Approximate values from a learned model for real and hypothetical materials.

monolayer SnO on Pt(100)
functional: ML-r2SCAN+rVV10
unrelaxed work of separation: 2.82 J/m²